crystal	symmetry	theory	refractive index n (λ → ∞)
TlK₂CeBr₆	#146	ML-r2SCAN+U shifted to the HSE06 gap	1.7
LiZrAgPb3S6	R32	ML-r2SCAN shifted to the HSE06 gap	3.1
Ba₂CaH₁₅C₉S₃O₁₈	#11	ML-r2SCAN+rVV10 shifted to the HSE06 gap	1.7
PbZn₂(InO₃)₂	#56	ML-r2SCAN shifted to the HSE06 gap	2.1
YNaSnSe2S	Cmcm	ML-r2SCAN shifted to the HSE06 gap	2.9
strontium tellurate	#60	ML-r2SCAN shifted to the HSE06 gap	1.8
CaMn₂SiO₆	#15	ML-r2SCAN shifted to the HSE06 gap	2.0
NbMo2Ru3Se6S6	C2/c	ML-r2SCAN+rVV10 shifted to the HSE06 gap	3.8
BaY2SnSe6	P21/m	ML-r2SCAN shifted to the HSE06 gap	2.7
CuSbSe2O8	I4mm	ML-r2SCAN shifted to the HSE06 gap	2.3
EuYbH₂I₂	#99	ML-r2SCAN+rVV10 shifted to the HSE06 gap	2.1
LiAg2H2F	Pm	ML-r2SCAN shifted to the HSE06 gap	2.3
Gd₂YO₃ClF₂	#65	ML-r2SCAN+rVV10 shifted to the HSE06 gap	1.8
Na2BiScS4	P2/m	ML-r2SCAN shifted to the HSE06 gap	2.6
La₅Ac₁₁O₂₄	#1	ML-r2SCAN shifted to the HSE06 gap	1.9
CaY₂TiO₆	#63	ML-r2SCAN shifted to the HSE06 gap	1.9
samarium zirconate	#227	ML-r2SCAN shifted to the HSE06 gap	2.0
KPbScI₆	#163	ML-r2SCAN shifted to the HSE06 gap+SOC	2.1
BaCaHf₂F₁₂	#19	ML-r2SCAN+rVV10 shifted to the HSE06 gap	1.52
RbAl₅S₈	#12	ML-r2SCAN shifted to the HSE06 gap	2.3
KInSnCl6	P4/mbm	ML-r2SCAN+rVV10 shifted to the HSE06 gap	1.9
Li2Ca2SbAs	Pmc21	ML-r2SCAN+rVV10 shifted to the HSE06 gap	2.9
Be₃GeBr₈	#166	ML-r2SCAN+rVV10 shifted to the HSE06 gap	2.0
MgP₁₄H₁₈O₆	#5	ML-r2SCAN+rVV10 shifted to the HSE06 gap	1.9